Surrogate-model predictions

Calculations on Cu on Al's site next to Lu on Al's site in α-Al2O3 (R-3c) with ML-HSE (remark: shallow levels aren't counted) yield a (+1/0) donor level above the valence band of 0.69 eV. Calculations on O-site F paired with a Li interstitial defect in monoclinic hafnium oxide (P2₁/c, No. 14) with ML-predicted HSE (remark: shallow levels aren't counted) yield a (+2/0) transition level above the valence band of 5.02 eV. With ML-estimated HSE, we obtain for B-site Ge paired with a F interstitial defect in h-boron nitride (remark: shallow levels aren't counted) a (0/-1) acceptor level above the valence band of 4.58 eV. Calculations on a C interstitial defect paired with an O interstitial in alpha-quartz silica with surrogate HSE (remark: shallow levels aren't counted) yield a (-1/-2) double acceptor level above the valence band of 6.48 eV. With ML-estimated HSE, we obtain for interstitial Fe next to interstitial Fe in diamond cubic Si (Fd-3m) (remark: shallow levels aren't counted) a (+2/+1) double donor level above the valence band of 0.39 eV. Calculations on Ga-site Al paired with a Cu interstitial defect in GaN (gallium nitride) with ML-HSE (remark: shallow levels aren't counted) yield a (+1/-1) transition level above the valence band of 3.13 eV. Calculations on La-site C paired with La-site Fe in A-type lanthanum oxide with ML-HSE (remark: shallow levels aren't counted) yield a (+4/+3) transition level above the valence band of 0.37 eV.